compound & space group & method & estimated bandgap [eV] \\
\hline
La6Ti2Zn3Te6 & Fm-3m & ML-HSE06 & 0.00 \\
SrCa2Br6 & C2/m & ML-HSE06 & 5.68 \\